ML-r²SCAN predicts that tetragonal Na$_3$AuO$_2$ [No. 136] (temperature: 300 K) has a κ$_L$ (isotopically pure) of 2.75 W m⁻¹ K⁻¹.